ML estimates for known or invented materials (not calculations):

When V_Se (q = 0) in BaPdSe (P2_13) (Se-rich regime) is calculated with ML-DFT-r2SCAN, the E_form is 3.45 eV. When V_Pd (q = 0) in Zr3Pd4 (R-3) (Pd-rich regime) is calculated with ML-DFT-r2SCAN, the E_form is 1.87 eV. When V_Te (q = 0) in Sc7Ni2Te2 (Imm2) (Te-rich regime) is calculated with ML-r2SCAN+rVV10, the E_form is 4.05 eV. We ran ML-r2SCAN+rVV10 on V_Zr (q = 0) in Zr4SnSe8 (R-3m) (Zr-rich regime) and found that its E_form is 2.56 eV. We ran ML-DFT-r2SCAN on V_Si (q = 0) in Hf2CrSi2 (C2/m) (Si-rich regime) and found that its E_form is 3.29 eV. When V_S (q = 0) in SrGaAlS4 (Fddd) (S-rich regime) is calculated with ML-DFT-r2SCAN, the E_form is 3.33 eV. When a neutral Fe vacancy in NaLuFeWO6 (P21) (Fe-rich) is calculated with ML-r2SCAN+U, the E_form is 1.83 eV. We ran ML-DFT-r2SCAN on V_Ga (q = 0) in Sr10GaGe5 (I422) (Ga-rich regime) and found that its E_form is 0.96 eV. We ran ML-DFT-r2SCAN on V_O (q = 0) in SrIr2O6 (P-31m) (O-rich regime) and found that its E_form is 2.98 eV. We ran ML-DFT-r2SCAN on V_Ta (q = 0) in TaAsSe5 (P2_1/c) (Ta-rich regime) and found that its E_form is 4.94 eV. When Va_O (q = 0) in Li6Mg6V5SbO24 (P1) (O-rich regime) is calculated with ML-DFT-r2SCAN, the E_form is 2.63 eV. When V_O (q = 0) in NaLuCr2O8 (I-4m2) (O-rich regime) is calculated with ML-DFT-r2SCAN, the E_form is 3.47 eV.